Estimated by a model fitted to DFT

With ML-estimated DFT (r2SCAN), we obtain for cadmium diffusing interstitially in zircon-type ZrSiO4 (neutral) a migration barrier of 0.22 eV. Calculations on a gallium atom occupying a beryllium lattice site paired with a titanium atom occupying a beryllium lattice site in bromellite (beryllium oxide) with ML-hybrid DFT (HSE06) (remark: shallow levels aren't counted) yield a (+2/+1) level's depth below the conduction band minimum of 5.05 eV. With ML-predicted hybrid DFT (HSE06), we obtain for a hafnium-site vacancy paired with the oxygen self-interstitial in monoclinic hafnium oxide (remark: shallow levels aren't counted) a (−4/−6) level relative to the valence band maximum of 3.42 eV. With surrogate hybrid DFT (HSE06), we obtain for a phosphorus atom occupying a tin lattice site paired with a tellurium atom occupying an oxygen lattice site in cassiterite (tin dioxide) a pair binding energy for P_Sn[+1] + Te_O[+6] -> (P_Sn–Te_O)[+7] (positive if bound) of -0.16 eV.